Calculated results with some random noise added

- monoclinic hafnium(IV) oxide, In_Hf-F_i associate: approximate hybrid DFT (HSE06) (remark: In_Hf–F_i can rearrange into a lower defect; F_i can rearrange into a lower defect) binding energy (positive if they attract) (Fermi level at mid-gap) -0.14 eV